crystal & space group & system & method & remark & result \\
\hline
PtGe on ZnO(000-1) & - & - & ML-r2SCAN & - & interfacial energy 1.2 J/m2 \\
Hg$_{9}$Bi$_{4}$Au$_{11}$ & P312 & (0001)-oriented surface & ML-r2SCAN & - & r²SCAN ΔE$_{ads}$(S) 0.0 eV \\
NaLi$_{2}$LaBi$_{2}$ & P-3m1 & - & ML-r²SCAN+rVV10 & - & CBM effective mass 0.5 m0 \\
Tl$_{2}$NiO$_{4}$ & I4/m & - & ML-r²SCANh & - & high-frequency dielectric constant ε$_{∞}$ 6.1 \\
Pbam Pb3O4(110) on Fm-3m RbBr(100) & - & - & ML-r²SCAN+rVV10 with HSE06 band edges & - & valence band offset (Pb$_{3}$O$_{4}$ relative to RbBr) 1.1 eV \\
cubic YH$_{2}$(110) with a monoclinic Ni$_{3}$Sn$_{4}$(20-1) overlayer & - & - & ML-r²SCAN+rVV10 & this method failed a lab check & work of separation (WoS) 1.8 J/m2 \\
film of TiB on Si(001) & - & - & ML-r2SCAN & - & interfacial energy 1.3 J/m2 \\
Bi$_{2}$LiSe$_{5}$ & I4mm & - & ML-r²SCAN+rVV10 & - & formation energy -0.4 eV per atom \\
La2Au2In & P4/mbm & - & ML-r2SCAN & - & intrinsic resistivity at 300 K 71 μΩ cm \\
crystalline Mg3Ag on amorphous Al2O3 & - & - & ML-r2SCAN & a learned potential made the glass & work per unit area to separate the interface without relaxation 1.9 J/m2 \\
Pd$_{6}$Ru$_{6}$Pt$_{5}$Au & F222 & (001)-oriented surface & ML-r2SCAN & - & surface energy γ 1.5 J/m2 \\
glassy Al$_{0.62}$Si$_{0.26}$Nb$_{0.12}$O$_{1.75}$ & - & - & ML-r²SCAN+rVV10 & a learned potential made the glass & elastic modulus (E) 113 GPa \\
LiMgTi$_{2}$TaC$_{2}$O$_{3}$ & R3m & - & ML-r2SCAN & - & plasma energy ħω_p 3.4 eV \\
YAlI2Br4 & P-1 & - & ML-r²SCAN+D4 & - & modulus of rigidity 4.2 GPa \\
Dy$_{2}$In$_{3}$Si$_{2}$ & C2/m & - & ML-r2SCAN & - & modulus of rigidity 47 GPa \\
Ni6Ag3Al & R-3m & - & ML-r2SCAN & - & modulus of rigidity 58 GPa \\
Ga$_{3}$TaSe$_{4}$ & I-43m & (110)-oriented surface & ML-RPBE & - & ΔE_C (RPBE) 4.4 eV \\
junction between CaSn$_{x}$Ti$_{1-x}$O$_{3}$ (x = 0.25) and Sr$_{0.5}$Pb$_{0.5}$Hf$_{0.25}$Ti$_{0.75}$O$_{3}$ (substrate: KNbO$_{3}$(001)) & - & - & an ML model of a dielectric-dependent hybrid + SOC & this method failed a lab check & conduction band offset (Sr$_{0.5}$Pb$_{0.5}$Hf$_{0.25}$Ti$_{0.75}$O$_{3}$ relative to CaSn$_{0.25}$Ti$_{0.75}$O$_{3}$) -0.2 eV \\
amorphous S62H18N20 at 2.289 g/cm³ & - & - & ML-r2SCAN & a learned potential made the glass & dielectric constant κ (static) 6.9 \\
junction between In$_{x}$Al$_{1-x}$As (x = 0.875) and In$_{x}$Al$_{1-x}$Sb (x = 0.625) (substrate: In$_{0.6875}$Al$_{0.3125}$Sb(001)) & - & - & ML-HSE06 + SOC & this method failed a lab check & conduction band offset (In$_{0.625}$Al$_{0.375}$Sb relative to In$_{0.875}$Al$_{0.125}$As) 1.0 eV \\
Lu$_{2}$UCdPb$_{2}$O$_{10}$ & P2$_{1}$/c & - & ML-HSE06 & - & predicted bandgap energy 2.1 eV \\
cubic SrF$_{2}$(110)/rhombohedral WS$_{2}$(0001) heterostructure, coincidence cell 2 & - & - & ML-r²SCAN+rVV10 with HSE06 band edges & - & valence band offset (SrF$_{2}$ relative to WS$_{2}$) -3.3 eV \\
junction between AlAs$_{1-x}$Sb$_{x}$ (x = 0.9375) and InAs (substrate: InP(001)) & - & - & ML-HSE06 + SOC & this method failed a lab check & conduction band offset (InAs relative to AlAs$_{0.0625}$Sb$_{0.9375}$) -1.1 eV \\
AuOs$_{2}$ & Fd-3m & - & ML-r2SCAN & - & intrinsic resistivity at 300 K 24 μΩ cm \\